Machine-learning estimates for real and hypothetical materials (not first-principles results)

When orthorhombic Ga2 K11 Li1 P2 S6 (Cmcm) is calculated with ML-r²SCAN+rVV10 shifted to the HSE06 gap, the Abbe number is 8.4.